ML estimates for materials that may not exist

[ML-r²SCAN] LuMnAlSe2O2 [P-1], at a temperature of 300 K: lattice thermal conductivity κ_L for 100 nm grains = 1.64 W/m-K
[ML-r²SCAN] ScHfTaO6 [P-31c], at a temperature of 300 K: lattice thermal conductivity κ_L for 100 nm grains = 4.5 W/m-K
[ML-r2SCAN+rVV10] Be3O2S [Immm], at 300 K: lattice thermal conductivity κ_L for 100 nm grains = 27.8 W/m-K
[ML-r²SCAN] MgMnV(BO3)2 [Cc], at a temperature of 300 K: lattice thermal conductivity κ_L for 100 nm grains = 5.0 W/m-K
[ML-r²SCAN] Ag2AlBO4 [I-4], at a temperature of 300 K: lattice thermal conductivity κ_L for 100 nm grains = 2.14 W/m-K
[ML-r2SCAN+U] FeReBiAsO9 [P-1], at a temperature of 300 K: lattice thermal conductivity κ_L for 100 nm grains = 1.68 W/m-K
[ML-r²SCAN] V3Ag4SeF11 [Pmma], at a temperature of 300 K: lattice thermal conductivity κ_L for 100 nm grains = 0.99 W/m-K
[ML-r²SCAN] SrLuGe4N7 [P6_3mc], at a temperature of 300 K: lattice thermal conductivity κ_L for 100 nm grains = 3.34 W/m-K
[ML-r²SCAN] Al2Fe6CoO12 [P3m1], at a temperature of 300 K: lattice thermal conductivity κ_L for 100 nm grains = 7.6 W/m-K
[ML-r²SCAN] rhombohedral B13N2, at a temperature of 300 K: lattice thermal conductivity κ_L for 100 nm grains = 39.3 W/m-K
[ML-r²SCAN] KIO4 [P-421m], at 300 K: lattice thermal conductivity κ_L for 100 nm grains = 0.85 W/m-K
[ML-r²SCAN] V2W2O11 [Pbam], at 300 K: lattice thermal conductivity κ_L for 100 nm grains = 2.95 W/m-K
[ML-r²SCAN] CuAgF2 [Imma], at a temperature of 300 K: lattice thermal conductivity κ_L for 100 nm grains = 1.58 W/m-K
[ML-r2SCAN+U] perovskite NaVF3, at a temperature of 300 K: lattice thermal conductivity κ_L for 100 nm grains = 2.43 W/m-K
[ML-r²SCAN] Bi3O4Cl [C2/c], at a temperature of 300 K: lattice thermal conductivity κ_L for 100 nm grains = 1.03 W/m-K
[ML-r2SCAN+rVV10] RbTlUSe3 [P1], at a temperature of 300 K: lattice thermal conductivity κ_L for 100 nm grains = 0.47 W/m-K
[ML-r2SCAN+rVV10] Cs2Fe2Ge2Te3Se3 [Cmcm], at a temperature of 300 K: lattice thermal conductivity κ_L for 100 nm grains = 0.66 W/m-K
[ML-r2SCAN+rVV10] NbS3 [P2_1/m], at a temperature of 300 K: lattice thermal conductivity κ_L for 100 nm grains = 4.9 W/m-K
[ML-r2SCAN+rVV10] BaMnS2 [P2_1/c], at a temperature of 300 K: lattice thermal conductivity κ_L for 100 nm grains = 1.44 W/m-K
[ML-r²SCAN] Zn3Sn2O7 [Cmc2_1], at a temperature of 300 K: lattice thermal conductivity κ_L for 100 nm grains = 3.61 W/m-K
[ML-r²SCAN] C9H12O3S [P2_1], at a temperature of 300 K: lattice thermal conductivity κ_L for 100 nm grains = 1.16 W/m-K
[ML-r²SCAN] Zn3Lu4O9 [R3], at 300 K: lattice thermal conductivity κ_L for 100 nm grains = 2.56 W/m-K
[ML-r2SCAN+rVV10] RbCuUS3 [Cmcm], at 300 K: lattice thermal conductivity κ_L for 100 nm grains = 2.02 W/m-K
[ML-r2SCAN+rVV10] SrCaBeSbAs [P-1], at a temperature of 300 K: lattice thermal conductivity κ_L for 100 nm grains = 2.26 W/m-K